Learned estimates of DFT results for real and hypothetical materials

tetragonal Ni9Zn2Ge (space group P4/mmm) / ML-r²SCAN / total solar absorptance of an opaque surface: 31.8 %
orthorhombic LaRhZn2 (space group Pmmn) / ML-r²SCAN / total solar absorptance of an opaque surface: 41.1 %
Mg2PdGa3 (space group P4/mmm) / ML-r²SCAN / total solar absorptance of an opaque surface: 22.4 %
tetragonal BaPtMgIn2 (space group P4/nmm) / ML-r²SCAN / total solar absorptance of an opaque surface: 36.6 %
tetragonal RhAu4Ga (space group I41/amd) / ML-r²SCAN / total solar absorptance of an opaque surface: 34.2 %
rhombohedral Zr4B2Sn5 (space group R-3m) / ML-r²SCAN / total solar absorptance of an opaque surface: 42.0 %
monoclinic Ba8Mg4Zn12Ag11 (space group C2/c) / ML-r²SCAN / total solar absorptance of an opaque surface: 30.7 %
rhombohedral LiScZn2Au4 (space group R-3m) / ML-r²SCAN / total solar absorptance of an opaque surface: 25.6 %
tetragonal LaSr3Mg2 (space group P4/mmm) / ML-r²SCAN / total solar absorptance of an opaque surface: 36.7 %
cubic Mn6Mg2ON (space group Fm-3m) / ML-r²SCAN / total solar absorptance of an opaque surface: 49.9 %
orthorhombic Ca2Ir2Sn (space group Immm) / ML-r²SCAN / total solar absorptance of an opaque surface: 49.5 %
cubic VCoRhSn (space group F-43m) / ML-r²SCAN / total solar absorptance of an opaque surface: 48.1 %